Estimates from a network trained on simulations for real and hypothetical materials (not simulated directly)

hexagonal C(0001) on top of cubic CdF₂(111), coincidence cell 2 was studied in ML-r2SCAN+rVV10 with HSE06 band edges (remark: this method failed a lab check), where its electron barrier equals 0.48 eV.
Cc Cu2GeSe3(010) on Fm-3m AgCl(100) was studied in ML-r2SCAN+rVV10 (remark: this method failed a lab check), where its work of separation equals 0.62 J/m².
Within ML-r2SCAN+rVV10, InHfPSe₆ (P1̄, no. 2) is found to have an estimated band gap of 0.95 eV.
Within ML-hybrid DFT (HSE06), substitutional magnesium on the lead site in CaPbZrTiO₆ (P2₁, no. 4) (remark: further charges may be stable) is found to have a transition level above valence band (0/-1) of 3.44 eV.
Within ML-DFT (r2SCAN), Ra₃Y₄O₉ (R3, no. 146) is found to have an electronic permittivity of 4.00.
the W₅Re₃C(001) surface (P4/mmm, no. 123) was studied in ML-DFT (r2SCAN), where its surface energy equals 2.84 J/m².
RbKPuS₃ (I4/m, no. 87) was studied in ML-r2SCAN+rVV10, where its mean electron mass equals 8.4 electron masses.
Cs₉LuIn₃Cu₃O₁₅ (P2₁/c, no. 14) was studied in ML-DFT (r2SCAN), where its mean electron mass equals 11.8 electron masses.
MgPtTeO₆ (P6₃22, no. 182) was studied in ML-hybrid DFT (HSE06) (remark: without LO-TO splitting), where its top optical phonon equals 727 cm⁻¹.
P₂W₂O₁₁ (P1̄, no. 2) was studied in ML-DFT (r2SCAN), where its electronic permittivity by r2SCAN equals 3.80.
A vacant phosphorus site in Ca₂Zn₂P₃ (C2/m, no. 12) (under the most favorable growth conditions for the defect) was studied in ML-r2SCAN+rVV10 with HSE06 band edges (remark: further charges may be stable), where its formation energy with Fermi level in mid gap equals 1.39 eV.
the CaLa₄O₉(010) surface (P2/c, no. 13) was studied in ML-r2SCAN+rVV10, where its ionization potential equals 4.59 eV.